Surrogate-model predictions

FePt(001) (P4/mmm)/LaPd3(110) (Pm-3m) | ML-estimated r2SCAN+rVV10 | work of separation per unit area: 3.41 J m⁻²
TaB(111) (Cmcm)/NbPd3(101) (I4/mmm) | ML-estimated r2SCAN+rVV10 | work of separation per unit area: 4.84 J m⁻²
Hf2Si(001) (I4/mcm)/RbCaF3(110) (Pm-3m) | ML-estimated r2SCAN+rVV10 (remark: this method failed a lab check: work of separation) | work of separation per unit area: 1.12 J m⁻²
HfW2(100) (Fd-3m)/GaN(10-10) (P6_3mc) | ML-estimated r2SCAN+rVV10 (remark: this method failed a lab check: work of separation) | work of separation per unit area: 3.51 J m⁻²